formula; symmetry; method; bulk over shear modulus
ScInAg2Sn2; P3m1; ML-r2SCAN; 2.5